Estimates for ideal, clean interfaces

Formula; Theory; Remark; Work of separation [J/m²]
C15 MgCu2(100)/body-centered tetragonal In(110); ML-r²SCAN+rVV10; -; 2.1
WC-type ZrTe(10-11)/tetragonal HfO2(001); ML-r²SCAN+rVV10; this method failed a lab check: work of separation; 1.5
Au(001)/anti-CdI2-type Nb2C(01−11) interface; ML-r²SCAN+rVV10; this method has passed no lab check, and failed one on pairs that react; 3.3
Cmcm YSi(001) on Fd-3m Ge(110); ML-r²SCAN+rVV10; this method failed a lab check: work of separation; 1.7